ML-r2SCAN gives Mn5V2 in C2/c, No. 15 an intrinsic resistivity at 300 K of 64 uOhm cm.

ML-r2SCAN predicts that LaNiGeH2 in P63/mmc has an intrinsic resistivity at 300 K of 19.8 uOhm cm.

ML-r2SCAN gives Li6ZnCu2Au9 in Cmcm, No. 63 an intrinsic resistivity at 300 K of 10.0 uOhm cm.

ML-PBEsol gives Ni3PdZn4 in I4/mmm an intrinsic resistivity at 300 K of 3.78 uOhm cm.

ML-r2SCAN gives NbPO in Immm an intrinsic resistivity at 300 K of 52 uOhm cm.

ML-PBEsol predicts that Ho3Cu2Si4 in P-62m has an intrinsic resistivity at 300 K of 31.3 uOhm cm.

ML-r2SCAN predicts that Sc2TiCu3Pd14 in P42/mcm, No. 132 has an intrinsic resistivity at 300 K of 14.2 uOhm cm.

ML-PBEsol with spin–orbit coupling predicts that FeIr2 in C2/m has an intrinsic resistivity at 300 K of 38.4 uOhm cm.